Predictions of a model fitted to DFT for known or invented materials.

NaFe2AsO4 (#15) was studied in ML-r2SCAN+U, where its electron effective mass along [001] equals 0.74 m_e. Within ML-r2SCAN+U, Sr2Cu2RhAlO7 (#46) is found to have an electron effective mass along [001] of 3.0 m_e. Within ML-r2SCAN+rVV10, La2Te2O (#36) is found to have an electron effective mass along [001] of 0.80 m_e. AlSiBi (P3) was studied in ML-r2SCAN+rVV10, where its electron effective mass along [001] equals 0.51 m_e. Rb2CdBr2Cl2 (#139) was studied in ML-r2SCAN+rVV10, where its electron effective mass along [001] equals 0.54 m_e. Within ML-r2SCAN+rVV10, CaHfSe2S (P4/mmm) is found to have an electron effective mass along [001] of 0.71 m_e. NaSbAu4S4 (#155) was studied in ML-r²SCAN, where its electron effective mass along [001] equals 0.47 m_e. CuAu2O4 (I41/a) was studied in ML-r²SCAN, where its electron effective mass along [001] equals 3.7 m_e. Within ML-r2SCAN+rVV10, LaMnInS3 (#63) is found to have an electron effective mass along [001] of 3.3 m_e. Rb2NaGaSb2 (Ibam) was studied in ML-r2SCAN+rVV10, where its electron effective mass along [001] equals 0.61 m_e. Within ML-r²SCAN, Ba3Zn3Cr2N8 (P212121) is found to have an electron effective mass along [001] of 4.2 m_e. Within ML-r²SCAN, K3Zn2CdF9 (#164) is found to have an electron effective mass along [001] of 0.54 m_e. Within ML-r²SCAN, S4PtSi (#123) is found to have an electron effective mass along [001] of 0.93 m_e. Li4IBrF2 (#31) was studied in ML-r2SCAN+rVV10, where its electron effective mass along [001] equals 0.45 m_e. Within ML-r2SCAN+rVV10, Ba3SiS2F6 (P-3m1) is found to have an electron effective mass along [001] of 1.08 m_e. Rb2GeI2Br4 (I4/mmm) was studied in ML-r2SCAN+rVV10, where its electron effective mass along [001] equals 0.206 m_e. KNaS2 (#189) was studied in ML-r2SCAN+rVV10, where its electron effective mass along [001] equals 0.187 m_e. Within ML-r2SCAN+rVV10, BaCaP2 (#4) is found to have an electron effective mass along [001] of 0.54 m_e. Within ML-r2SCAN+rVV10, Cs8Ho2P4S21 (#2) is found to have an electron effective mass along [001] of 2.61 m_e. Rb2CuW6Cl20 (#12) was studied in ML-r2SCAN+U, where its electron effective mass along [001] equals 9.5 m_e. Tb2Si2O7 (Pnma) was studied in ML-r²SCAN, where its electron effective mass along [001] equals 0.54 m_e. Within ML-r²SCAN, Mg2SbN3 (#44) is found to have an electron effective mass along [001] of 0.239 m_e. FrBTe2 (#71) was studied in ML-r2SCAN+rVV10, where its electron effective mass along [001] equals 1.14 m_e. LiAgZnCl4 (#74) was studied in ML-r²SCAN, where its electron effective mass along [001] equals 0.41 m_e. YMn4O(AcO3)3 (#8) was studied in ML-r2SCAN+U, where its electron effective mass along [001] equals 0.44 m_e. Rb3Ba3Ca3P2N3 (#4) was studied in ML-r2SCAN+rVV10, where its electron effective mass along [001] equals 0.46 m_e. TiSCl3 (#136) was studied in ML-r2SCAN+U+rVV10, where its electron effective mass along [001] equals 5.7 m_e. Ba3Au2O4Se2 (#139) was studied in ML-r²SCAN, where its electron effective mass along [001] equals 2.38 m_e. NaBa2In2F11 (I4/mmm) was studied in ML-r²SCAN, where its electron effective mass along [001] equals 0.66 m_e. TlRbCaBr4 (Cc) was studied in ML-r2SCAN+rVV10, where its electron effective mass along [001] equals 0.88 m_e. HoCoIrO6 (P312) was studied in ML-r2SCAN+U, where its electron effective mass along [001] equals 6.2 m_e. Ca5Zr3Ge6SiTeO28 (Pm) was studied in ML-r²SCAN, where its electron effective mass along [001] equals 0.75 m_e.